Machine-learning estimates, not calculations

rock-salt MgO, complex of an extra N atom between lattice sites and Li occupying one Mg site at nearest-neighbour separation by estimated HSE06 => complex binding energy for total charge +2 2.19 eV
BN in F-43m, Cl on N's site next to interstitial Li by ML-HSE06 => binding energy (positive if they attract) (Cl_N(0) + Li_i(-1) → Cl_N–Li_i(-1)) 1.79 eV
wurtzite AlN, Cd on Al's site next to Li on Al's site by surrogate HSE06 => complex binding energy, Cd_Al(-1) + Li_Al(0) → Cd_Al–Li_Al(-1) 0.35 eV
bromellite (BeO), iron replacing a beryllium atom beside carbon at a beryllium site by estimated HSE06 => binding energy for C_Be(-2) + Fe_Be(-2) → C_Be–Fe_Be(-4) 1.23 eV
bixbyite In2O3, single N atom replacing O and an extra Ni atom between lattice sites side by side by ML-estimated HSE06 => binding energy (positive if they attract) (between neutral defects) 1.54 eV
diamond cubic Si in Fd-3m, Cr atom at an interstitial site paired with a K atom at an interstitial site by ML-estimated HSE06 => binding energy in the neutral charge state 0.31 eV
rutile SnO2, complex of a strontium atom occupying a tin site and interstitial carbon by ML-HSE06 => association energy for Sr_Sn(-1) + C_i(+4) → Sr_Sn–C_i(+3) 3.11 eV
hexagonal La2O3, single Mn atom replacing La adjacent to Y on the La sublattice by estimated HSE06 => binding energy (positive if they attract) (between neutral defects) 0.18 eV
Hf0.5Zr0.5O2 in hafnia's polar orthorhombic form, with Hf and Zr in alternate (001) planes, titanium in place of one zirconium atom next to a H_i interstitial by estimated HSE06 => pair binding energy at total charge -3 0 eV
4H-SiC, Ni at an interstitial site directly beside S occupying one C site by surrogate HSE06 => binding energy evaluated at the conduction band's bottom 0.92 eV
alpha-CaF2, Y substituting for Ca next to the K_i defect by surrogate HSE06 => neutral binding energy 1.53 eV
wurtzite GaN in P63mc, single Hf atom replacing Ga and a single C atom replacing Ga side by side by ML-estimated HSE06 => binding energy at E_F = mid-gap 0.04 eV
cuprite Cu2O, Zr on Cu's site next to interstitial Be by surrogate HSE06 => binding energy for Zr_Cu(+1) + Be_i(0) → Zr_Cu–Be_i(+1) 0.54 eV
α-quartz SiO2, nearest-neighbor pair of an extra, interstitial fluorine atom and an extra, interstitial copper atom by ML-estimated HSE06 => fixed-charge binding energy (q = 0) 1.45 eV
2H-WSe2, S_Se-Sr_W pair by ML-predicted HSE06 => energy lowering upon pairing, S_Se(0) + Sr_W(-3) → S_Se–Sr_W(-3) 0.28 eV
rhombohedral LaAlO3, nearest-neighbour pair of one Li atom in an interstitial position and the As-on-La substitution by ML-HSE06 => association energy for As_La(+2) + Li_i(+1) → As_La–Li_i(+3) 0.33 eV
molybdenite (MoS2) in P63/mmc, carbon interstitial paired with an O_i interstitial by ML-predicted HSE06 => complex binding energy for total charge +1 0.76 eV
crystalline InGaZnO4, with Ga and Zn ordered in rows, Mg_In-Y_In pair by ML-estimated HSE06 => binding energy evaluated at the valence band's top 0.17 eV
baddeleyite-type HfO2, K on Hf's site next to S on O's site by estimated HSE06 => binding energy (positive if they attract) (between neutral defects) 4.03 eV
zinc-blende Si0.5Ge0.5, pair made of nitrogen incorporated on the silicon sublattice and vanadium in an interstitial position, an ordered alloy by surrogate HSE06 => binding energy of the complex (N_{Si} (q = -1) + vanadium_{i} (q = +1) → (N_{Si}–vanadium_{i}) (q = 0), positive = bound) 1.7 eV
β-Ga2O3, I on the O sublattice in the first coordination shell of one Ge atom in place of a host Ga atom by ML-predicted HSE06 => binding energy (positive if they attract) (Ge_Ga(+1) + I_O(+1) + 2 e⁻ → Ge_Ga–I_O(0)) -0.45 eV
ZnTe in F-43m, Al_Zn-K_i complex by estimated HSE06 => energy gain upon Al_Zn(+1) + K_i(+1) + 2 e⁻ → Al_Zn–K_i(0) -0.17 eV
diamond, Fe_i defect and the Bi-on-C substitution side by side by surrogate HSE06 => binding energy with the Fermi level at the conduction band's bottom 1.4 eV
sapphire (Al2O3), extra, interstitial Be atom beside a C atom occupying an O site by ML-HSE06 => defect-pair binding energy for C_O(0) + Be_i(+2) → C_O–Be_i(+2) 0.91 eV